Machine-learning estimates, not calculations

{"formula": "monoclinic zirconium(IV) oxide", "sg": "P21/c", "case": "Cr diffusing interstitially, neutral", "xc": "ML-predicted r2SCAN meta-GGA", "migration barrier [eV]": 2.44}
{"formula": "rutile titanium(IV) oxide", "sg": "P42/mnm", "case": "F diffusing interstitially, +1 charge state", "xc": "surrogate r2SCAN meta-GGA", "migration barrier [eV]": 1.54}
{"formula": "fluorite-type calcium difluoride", "sg": "Fm-3m", "case": "Te diffusing interstitially, +2 charge state", "xc": "surrogate r2SCAN meta-GGA", "migration barrier [eV]": 1.69}
{"formula": "Cu2O", "sg": "Pn-3m", "case": "In migration by the interstitial mechanism, cuprite, charge +3", "xc": "ML-HSE06 hybrid DFT", "migration barrier [eV]": 0.58}